Estimates, from a fitted model

For each compound: ML-estimated characteristic Debye temperature [K]; ML-estimated formation enthalpy [eV/atom]; ML-estimated modulus of rigidity [GPa]
LaNiP | 317, -1.25, 46
Ru3B | 439, -0.13, 110
K4Te12Si5 | 137, -0.53, 7.5
Fe0.08Co0.92Se0.963 | 268, -0.33, 35
RhSiTi | 423, -0.99, 100
Pd1.31Mn0.69Si | 309, -0.55, 53
V2.85Hf0.15Sb | 386, -0.32, 74
Gd2NiB2Ir5 | 294, -0.66, 90
Co0.1Ni0.9S2 | 421, -0.43, 53
HfLa2Sn | 182, -0.54, 26
Pr5Hg2Se2 | 186, -1.12, 29
ScSi3Ir | 399, -0.75, 69
La3Ni1.9Ga0.1B2N2.9 [#139] | 327, -1.14, 64
YbSn2 [#74] | 203, -0.60, 29
EuFe2Sb0.68P1.32 | 280, -0.77, 44
Ba3Nb2Cu2O10 | 382, -2.69, 61